Approximate values from a learned model for possibly hypothetical materials (not simulated directly)

1. ScPd2Ga contact on BAs (110): ML-r2SCAN interface energy per unit area 0.79 J m-2
2. Hf5Si3 contact on Si (001), with interfacial Sc: ML-r2SCAN interface energy per unit area 0.64 J m-2
3. YAu on Ga2AsP(110): ML-r2SCAN interface energy per unit area -0.42 J m-2
4. ScAg contact on GaSb (001): ML-r2SCAN interface energy per unit area -0.51 J m-2